Rough figures, taken from calculations and perturbed at random.

Method: approximate HSE; property: charge-state transition level (0/2-) under the CBM; structure: N on As's site next to N on As's site in zinc-blende GaAs (F-43m) (remark: at or just beyond a band edge in HSE06); value: about 0.49 eV.
When gallium substituting for aluminum next to boron substituting for aluminum (Ga_Al–B_Al) in AlN is treated with approximate HSE, the charge-state transition level (1+/0) under the CBM is 5.34 eV.
According to approximate HSE, the charge-state transition level (1-/2-) under the CBM for carbon substituting for silicon next to boron substituting for silicon (C_Si–B_Si) in β-Si3N4 (P63/m) equals about 1.3 eV.
The approximate HSE value of the charge-state transition level (1+/1-) under the CBM for Zr on La's site next to interstitial O in hexagonal La2O3 (P-3m1) is 3.27 eV.
Within approximate HSE, the charge-state transition level (2+/1+) under the CBM for an oxygen self-interstitial next to silicon substituting for aluminum (O_i–Si_Al) in α-Al2O3 (R-3c) comes to 7.2 eV.
Evaluating the charge-state transition level (2+/1+) under the CBM for Si on Al's site next to interstitial N in wurtzite AlN (P63mc) with approximate HSE gives about 4.10 eV.
The value we adopt for the approximate HSE charge-state transition level (1+/0) under the CBM of a substitutional tellurium atom next to a substitutional gold atom (Te_Si–Au_Si) in Si is 1.07 eV.
For reference, the approximate HSE charge-state transition level (1+/0) under the CBM for Al on Si's site next to Pt on Si's site in diamond cubic Si (Fd-3m) is about 1.20 eV.
The approximate HSE functional places the charge-state transition level (0/2-) under the CBM for a tin monovacancy next to tantalum substituting for tin (V_Sn–Ta_Sn) in cassiterite (SnO2) (remark: the host may rearrange around Ta_Sn–v_Sn(0); Ta_Sn–v_Sn can rearrange into a lower defect) at about 1.12 eV.
The charge-state transition level (0/1-) under the CBM obtained with approximate HSE for a nitrogen monovacancy next to aluminum substituting for silicon (V_N–Al_Si) in Si2N2O (Cmc21) (remark: Al_Si–v_N can rearrange into a lower defect) is 2.52 eV.
The charge-state transition level (0/1-) under the CBM for copper substituting for gallium next to antisite arsenic on the gallium sublattice (Cu_Ga–As_Ga) in GaAs, according to approximate HSE, is about 0.17 eV.
At the approximate HSE level, the charge-state transition level (5+/3+) under the CBM for nitrogen substituting for oxygen next to carbon substituting for oxygen (N_O–C_O) in ferroelectric orthorhombic HfO2 (remark: C_O–N_O(+5) may not be converged) is 3.52 eV.
Result for nitrogen substituting for oxygen next to nitrogen substituting for oxygen (N_O–N_O) in alpha-Al2O3 (R-3c), approximate HSE level, charge-state transition level (1-/2-) under the CBM: about 4.63 eV.
For silicon substituting for lanthanum next to hafnium substituting for lanthanum (Si_La–Hf_La) in hexagonal La2O3 (remark: the host may rearrange around Hf_La–Si_La(0); Hf_La–Si_La(-2) has rearranged away from the named sites; the host may rearrange around Hf_La–Si_La(-2)), the charge-state transition level (0/2-) under the CBM at the approximate HSE level of theory is about 0.6 eV.
The approximate HSE value of the charge-state transition level (2-/4-) under the CBM for an yttrium monovacancy next to silicon substituting for yttrium (V_Y–Si_Y) in cubic Y2O3 (remark: the host may rearrange around Si_Y–v_Y(-4); Si_Y–v_Y(-4) may not be converged) is about 0.68 eV.
In the case of In on Hf's site next to Nb on Hf's site in monoclinic HfO2 (P21/c), the charge-state transition level (1+/0) under the CBM from approximate HSE is 5.16 eV.
In the case of an oxygen monovacancy (V_O) in ceria (CeO2) (Fm-3m) (remark: a lower state of v_O(0) may be missing; a lower state of v_O(+1) may be missing), the charge-state transition level (1+/0) under the CBM from approximate HSE is about 0.18 eV.
The value we adopt for the approximate HSE charge-state transition level (1+/0) under the CBM of chlorine substituting for sulfur next to chlorine substituting for sulfur (Cl_S–Cl_S) in molybdenite (MoS2) (P63/mmc) is 0.49 eV.
